These calculated values have been blurred a little, so none is exact.

Within the approximate r2SCAN approximation, the metastable trap level Et − Ev (0/+) for O on As's site in zinc-blende GaAs (F-43m) takes the value 0.82 eV.
Approximate r2SCAN | interstitial H next to interstitial H in alpha-Al2O3 (R-3c) | metastable trap level Et − Ev (0/+) | 0.71 eV
Our approximate HSE06 estimate of the metastable trap level Et − Ev (−/0) for the copper–sulfur complex (Cu_i–S_O) in monoclinic hafnia (P21/c) (remark: a level of S_O–Cu_i may be missing) is about 4.7 eV.
For germanium on the lanthanum site (Ge_La) in hexagonal lanthana (P-3m1), approximate HSE06 gives the metastable trap level Et − Ev (−/0) as 2.87 eV.
Note that the approximate HSE06 metastable trap level Et − Ev (0/+) for the oxygen–oxygen complex (O_i–O_i) in 4H-silicon carbide is about 0.4 eV.
What does approximate r2SCAN give for the metastable trap level Et − Ev (2−/−) of Be on B's site next to interstitial H in h-BN (P63/mmc)? 2.6 eV.
The approximate r2SCAN metastable trap level Et − Ev (2−/−) for the oxygen–silicon complex (O_i–Si_C) in 4H-silicon carbide is 1.96 eV.
For Sn on Ga's site next to a vacancy of O in beta-Ga2O3 (C2/m), the approximate HSE06 metastable trap level Et − Ev (+/2+) is 1.6 eV.
